{"compound": "CaAu2GeSe2S2 (201) surface", "space_group": "C2", "system": "from the bulk band edges", "method": "ML-r2SCAN", "ionization potential [eV]": 5.65}
{"compound": "HgV2O6 (100) surface", "space_group": "P-1", "system": "from the bulk band edges", "method": "ML-r2SCAN", "ionization potential [eV]": 7.85}
{"compound": "LaGdCu2O4", "space_group": "P-3m1", "system": "(01-11) surface, from the bulk band edges", "method": "ML-HSE06", "ionization potential [eV]": 4.99}
{"compound": "AcLa2Tl5Cd3Te10", "space_group": "C2", "system": "(10-1) surface, from the bulk band edges", "method": "ML-HSE06", "ionization potential [eV]": 4.83}